Estimates, from a fitted model

# ML-estimated bandgap [electronvolts]; ML-estimated room-temperature thermal conductivity [W/(m K)]
In0.53Ga0.37Al0.09B0.01As (space group No. 216) is 0.91 4.49
Y(InTe2)3 is 0.85 0.67
Sn2SiSe4 is 1.57 0.73
Sr0.865Ca0.135Se (space group No. 225) is 3.71 4.15
K3La3Sn7Se20 is 1.49 0.59
AgYZnSe3 is 1.90 0.89
Tl2GeS3 is 2.09 0.56
K3Nb2AsO11 is 3.63 1.25